Rough figures, taken from calculations and perturbed at random

compound	space group	system	functional	remark	result
wurtzite ZnO	-	Sn on the Zn site beside substitutional Ga on the Zn sublattice	approximate HSE06	-	position of the +3/+1 level above the VBM 1.91 eV
zinc-blende GaAs	F-43m	Se_As-V_As complex	approximate HSE06	the host may rearrange around Se_As–v_As(0); Se_As–v_As can rearrange into a lower defect	+2/0 level relative to the VBM 0.52 eV
β-Ga2O3	-	nearest-neighbor pair of Ti replacing a Ga atom and a S_O substitution	approximate HSE06	S_O–Ti_Ga(+5) may not be converged; S_O(+4) may not be converged; the host may rearrange around S_O(+4)	Fermi-level-dependent binding energy at the host's own trapped hole's level -1.24 eV
baddeleyite (ZrO2)	-	Ca_Zr-Ti_Zr pair	approximate HSE06	the host may rearrange around Ca_Zr–Ti_Zr(0); the host may rearrange around Ca_Zr(0)	binding energy (positive if they attract) (Ca_Zr(0) + Ti_Zr(0) → Ca_Zr–Ti_Zr(0)) 0.51 eV
CdTe	-	Cu_Cd + V_Cd complex with charge -3, zinc-blende	approximate r2SCAN	The guest and the vacancy have formal charges of one sign, so they may repel, and be kept together only by the definition	energy barrier for diffusion (excluding formation) (in all three dimensions) 0.64 eV
wurtzite GaN	-	Be on Ga's site next to Si on Ga's site	approximate HSE06	-	binding energy with the Fermi level at the valence band's top 0.22 eV
silicon	-	first-neighbour pair formed by a single Se atom replacing Si and interstitial Ni	approximate HSE06	-	+2/+1 level, VBM-referenced 0.24 eV
quartz-type GeO2	-	N_O bound to a nearest-neighbour O vacancy with charge +1	approximate r2SCAN	r2SCAN's barrier changed by -0.34 eV from the smaller supercell to the larger, so it may not be converged in the cell's size; In r2SCAN a form with the empty site further from the guest, or the host further rearranged, lies up to 1.4 eV below the lowest compact form; The r2SCAN search in 243 sites also met a path whose top is at only about 2.0 eV	energy barrier for diffusion (excluding formation) (in all three dimensions) 2.87 eV
zinc-blende ZnSe	F-43m	Li_Zn-V_Zn complex	approximate HSE06	Li_Zn–v_Zn can rearrange into a lower defect	binding energy (attraction positive) for Li_Zn(-1) + v_Zn(-1) → Li_Zn–v_Zn(-2) -0.04 eV
HfZrO4	Pc	La in place of one Hf atom paired with substitutional La on the Zr sublattice, an ordered alloy	approximate HSE06	the host may rearrange around La_Hf–La_Zr(+1); the host may rearrange around La_Hf(+1)	binding energy (positive if they attract) (La_Hf(+1) + La_Zr(0) → La_Hf–La_Zr(+1)) 1.23 eV
bulk 2H-WSe2	-	interstitial Ru atom with charge 0, unpaired electrons: 2	approximate r2SCAN	-	migration barrier (within the (0 0 1) plane) 1.22 eV
HfSiO4	I41/amd	migration of interstitial N, zircon-type, charge -3	approximate r2SCAN	-	migration enthalpy (along [0 1 0]) 1.74 eV
beta-Si3N4	P63/m	complex of an interstitial H atom and O on the N sublattice at nearest-neighbour separation	approximate HSE06	the host may rearrange around O_N–H_i(0)	charge-conserving binding energy for O_N(+1) + H_i(-1) → O_N–H_i(0) 2.76 eV
periclase (MgO)	-	vacancy on the O site beside a vacant Mg site	approximate HSE06	-	binding energy in the neutral charge state 7.28 eV
hcp Ti	-	Zn_Ti bound to a nearest-neighbour Ti vacancy	approximate r2SCAN	-	migration enthalpy (within the (0 0 1) plane) 1.27 eV
α-Al2O3	-	O monovacancy directly beside Ca substituting for Al	approximate HSE06	-	+2/+1 level relative to the VBM 0 eV